Approximate values from a learned model for materials that may not exist (not simulated directly).

We ran ML-r2SCAN on cubic Ru7Zr4Ge6 (space group Im-3m, no. 229) and found that its elastic constant C11 is 337 GPa.
We ran ML-r2SCAN on trigonal Ga2Cu2ZnBa (space group P-3m1, no. 164) and found that its average speed of sound is 2.4 km s⁻¹.